Within ML-DFT-HSE06, Sr2VGe2O8 (space group P4bm) is found to have a predicted band gap of 4.02 eV.
Fd-3m MgIn2S4(100) on R-3m YOF(0001) was studied in ML-r²SCAN+rVV10 (remark: this method failed a lab check), where its work of interfacial separation equals 0.43 J/m^2.
LiScNb₂O₇(101̄) surface (space group P2₁/c, no. 14) was studied in ML-DFT-r2SCAN, where its ionisation energy equals 7.33 eV.
KTb2In2Ge2As3O18 (space group P21/c) (at 300 K) was studied in ML-DFT-r2SCAN, where its isotopically pure lattice thermal conductivity equals 1.96 W m-1 K-1.